# Neural-network predictions for known or invented materials

A (001) slab of scandium aluminum thallium telluride (Sc<sub>3</sub>Al<sub>2</sub>Tl<sub>15</sub>Te<sub>10</sub>) [I4/mmm, no. 139] was studied in ML-DFT (r2SCAN), where its work function equals 3.4 eV.
The neutral O vacancy (V<sub>O</sub>) in bismuth niobium oxide (BiNb<sub>3</sub>O<sub>9</sub>) [P2<sub>1</sub>/m, no. 11] (under oxygen-rich conditions) was studied in ML-DFT (r2SCAN), where its formation energy E<sub>f</sub> equals 4.2 eV.
GaPd3Sb2 [Cmmm] was studied in ML-DFT (r2SCAN), where its compression modulus equals 115 GPa.
The neutral Sc vacancy (V<sub>Sc</sub>) in Sc<sub>2</sub>SbTe<sub>3</sub> [C2/m, no. 12] (under scandium-rich conditions) was studied in ML-r²SCAN+rVV10, where its formation energy E<sub>f</sub> equals 3.7 eV.